{"compound": "Au2Bi–β-Ga2O3 (001) interface", "method": "ML-r2SCAN with HSE06 band edges", "remark": "this method failed a lab check", "electron barrier [eV]": 1.0}
{"compound": "glassy Al17As23Se42Si18", "method": "ML-r2SCAN+D3", "remark": "a learned potential made the glass", "estimated gap without tail states [eV]": 2.0}
{"compound": "Sc3Si5 on ZnO(10-10)", "method": "ML-r²SCAN", "interface energy [J/m²]": -3.2}
{"compound": "P2H12C2N2O7", "space_group": "Pc", "method": "ML-r2SCAN+rVV10", "mean electron effective mass [m_e]": 1.8}
{"compound": "SrZrO3/NaTaO3 heterostructure, strained to KTaO3 (001)", "method": "an ML model of a dielectric-dependent hybrid with spin–orbit coupling", "remark": "this method failed a lab check", "hole barrier from the first layer into the second [eV]": -0.3}
{"compound": "Cs12Cr4Pt3Au2", "space_group": "I4/mmm", "system": "neutral Cs vacancy, Cs-rich", "method": "ML-r²SCAN", "formation energy [eV]": 0.7}
{"compound": "calcium sulfide", "space_group": "P63mc", "system": "migration of the calcium interstitial, ion charge: 2, path: the easiest", "method": "ML-r2SCAN+rVV10 on a learned potential's paths", "migration barrier [eV]": 0.7}
{"compound": "Y4AsSb2Se", "space_group": "P2/m", "method": "ML-r2SCAN+rVV10", "estimated band gap [eV]": 0.0}
{"compound": "AtKO4", "space_group": "I41/a", "system": "(101)-oriented surface", "method": "ML-r²SCAN", "ionization energy [eV]": 6.8}
{"compound": "AsCrSc", "space_group": "I4/mmm", "method": "ML-r²SCAN", "formation energy [eV/atom]": -0.9}
{"compound": "CoNiSc12Sn4", "space_group": "P2/m", "method": "ML-r²SCAN", "bulk modulus [GPa]": 73}
{"compound": "Ba2CaSe4Sn", "space_group": "P2/m", "method": "ML-r2SCAN+rVV10", "shear modulus [GPa]": 26}
{"compound": "CrGe53", "space_group": "F-43m", "method": "ML-r²SCAN", "remark": "without LO-TO splitting", "highest zone-center phonon frequency [cm-1]": 304}
{"compound": "CaGa3LaS7", "space_group": "P21", "system": "phosphorus substitutional on sulfur", "method": "ML-DD-RSH-CAM", "remark": "further charges may be stable", "transition level above valence band (0/-1) [eV]": 1.3}
{"compound": "B28Rh3C3N6", "space_group": "P1", "system": "temperature: 300", "method": "ML-r²SCAN", "mean lattice thermal conductivity with one isotope of each element at 300 K by the Boltzmann equation in r2SCAN [W/(m K)]": 56}
{"compound": "film of Ga3Ba on a-HfO2", "method": "ML-r²SCAN", "remark": "a learned potential made the glass", "unrelaxed work of separation [J/m²]": 1.7}
{"compound": "SrMg2In", "space_group": "Amm2", "method": "ML-r²SCAN", "estimated band gap [eV]": 0.0}
{"compound": "Pb2HgO2I2", "space_group": "C2/m", "system": "O vacancy", "method": "ML-r2SCAN+rVV10 with HSE06 band edges", "remark": "further charges may be stable", "transition level above valence band (0/-1) [eV]": 2.3}
{"compound": "BeMn2Ta", "space_group": "Fm-3m", "method": "ML-r²SCAN", "bulk modulus [GPa]": 132}
{"compound": "K(110) on TiO2-ended SrTiO3(001) (cubic perovskite structure)", "method": "ML-r2SCAN+rVV10 with HSE06 band edges", "electron barrier [eV]": -0.2}
{"compound": "glassy As16Ge35Te49", "method": "ML-r²SCAN", "remark": "a learned potential made the glass", "static dielectric constant": 24}
{"compound": "Al4Ir2Li", "space_group": "Cccm", "method": "ML-r²SCAN", "phonon-limited resistivity at 300 K [μΩ cm]": 18}
{"compound": "BeLiP", "space_group": "P4/nmm", "system": "sodium substitutional on beryllium, in the growth that favours it most", "method": "ML-r2SCAN with HSE06 band edges", "remark": "further charges may be stable", "formation energy with Fermi level in mid gap [eV]": 0.9}
{"compound": "F5GaSn", "space_group": "P63/mmc", "system": "fluorine self-interstitial, in the growth that favours it most", "method": "ML-r2SCAN with HSE06 band edges", "remark": "further charges may be stable", "formation energy with Fermi level in mid gap [eV]": 0.5}
{"compound": "BiAl0.5Sc0.5O3/NaSbO3 heterostructure, strained to BiAl0.5Sc0.5O3 (001)", "method": "an ML model of a dielectric-dependent hybrid with spin–orbit coupling", "remark": "this method failed a lab check", "electron barrier from the first layer into the second [eV]": -1.5}
{"compound": "In31N32Sn", "space_group": "Pm-3m", "method": "ML-r²SCAN", "estimated band gap [eV]": 0.0}
{"compound": "amorphous Al65B19Si16 oxide", "method": "ML-r2SCAN+rVV10", "remark": "a learned potential made the glass", "formation energy [eV/atom]": -3.0}
{"compound": "O9Ta2V4", "space_group": "Cm", "method": "ML-HSE06", "estimated band gap [eV]": 2.0}
{"compound": "RhTe2Ti6", "space_group": "P-62m", "system": "neutral titanium vacancy, Ti-rich", "method": "ML-r²SCAN", "formation energy [eV]": 1.4}
{"compound": "O8SiZr3", "space_group": "I-42m", "system": "zirconium vacancy", "method": "ML-r2SCAN with HSE06 band edges", "remark": "further charges may be stable", "transition level above valence band (+1/0) [eV]": 1.5}
{"compound": "Ca2GaPd3", "space_group": "Pnna", "method": "ML-r²SCAN", "plasma frequency [eV]": 3.5}
{"compound": "glassy Ta2O5-SiO2-ZnO (43.9 mol% SiO2 and 4.5 mol% ZnO, balance Ta2O5)", "method": "ML-r2SCAN+rVV10", "remark": "a learned potential made the glass", "formation energy [eV/atom]": -3.0}